copper aluminium disulphide (space group #122), hydrogen interstitial ($\mathrm{H_{i}}$), in the growth limit that most favours this defect by ML-r²SCAN with HSE06 band edges (remark: further charges may be stable) => formation energy (E$_{F}$ = E$_{g}$/2) 1.89 eV
In(101) on a BeAl$_{2}$O$_{4}$(101) substrate by ML-r²SCAN+rVV10 with HSE06 band edges => Schottky barrier Φ$_{n}$ 4.21 eV
B$_{4}$Sb$_{3}$P (space group #25) by ML-r²SCAN and r²SCAN+rVV10 => ε(0) 11.4
BiGaIr2S6 (space group P21/m, No. 11), P_S center, growth conditions most conducive to defect formation by ML-r²SCAN with HSE06 band edges (remark: further charges may be stable) => formation energy (E$_{F}$ = E$_{g}$/2) 0.70 eV